Estimates for ideal, clean interfaces

estimated r2SCAN+rVV10 run on cubic ScF₃(110) on a cubic CsAu(110) substrate finished: W_sep = 0.5 J m-2
estimated r2SCAN+rVV10 run on tetragonal PdHg(111) on a tetragonal Ca₄Bi₂O(001) substrate (remark: this method failed a lab check: work of separation) finished: W_sep = 1.4 J m-2